# Approximate values from a learned model for materials that may not exist (not first-principles results)

1. trigonal MgSbAsO6 in P-31c, (11-24) surface plane, from the bulk band edges: ML-HSE06 ionization potential 9.2 eV
2. BaLaAsO3 in Pnma, (011) surface, from the bulk band edges: ML-HSE06 ionization potential 3.7 eV
3. triclinic ordered KTl6In7Se3.5S10.5 in P-1, (010) surface plane, from the bulk band edges: ML-HSE06 ionization potential 5.2 eV
4. Cd7HgTe8 in F-43m, (110) surface, from the bulk band edges: ML-r2SCAN+rVV10 ionization potential 5.5 eV
5. TiOCl in Pmmn, (100) surface, from the bulk band edges: ML-r2SCAN+U ionization potential 5.8 eV
6. orthorhombic Y4O4Te3 in Amm2, (001) surface plane, from the bulk band edges: ML-r2SCAN ionization potential 5.3 eV
7. monoclinic Ba2ReF8 in C2/m, (10-1) surface plane, from the bulk band edges: ML-r2SCAN ionization potential 5.9 eV
8. monoclinic TaVO4 in C2/m, (110) surface plane, from the bulk band edges: ML-r2SCAN+U ionization potential 5.4 eV
9. cubic ZrPtSi in F-43m, (210) surface plane, from the bulk band edges: ML-HSE06 ionization potential 4.7 eV
10. monoclinic Cs3TlSb2 in C2/m, (100) surface plane, from the bulk band edges: ML-r2SCAN ionization potential 2.2 eV
11. MgLaCuSe3 in Cmcm, (130) surface, from the bulk band edges: ML-r2SCAN+rVV10 ionization potential 4.5 eV
12. orthorhombic phosphorus pentasulfide in Fdd2, (100) surface plane, from the bulk band edges: ML-HSE06 ionization potential 7.1 eV
13. Rb4Y3InO8 in R-3m, (02-21) surface, from the bulk band edges: ML-r2SCAN ionization potential 3.7 eV
14. rhombohedral Rb4ZnP2 in R-3m, (0001) surface plane, from the bulk band edges: ML-HSE06 ionization potential 2.4 eV
15. rhombohedral V4Ag3Te4Au9S12 in R3m, (11-20) surface plane, from the bulk band edges: ML-HSE06 ionization potential 5.5 eV
16. triclinic Na2Cu2Ge4O11 in P-1, (001) surface plane, from the bulk band edges: ML-r2SCAN ionization potential 6.3 eV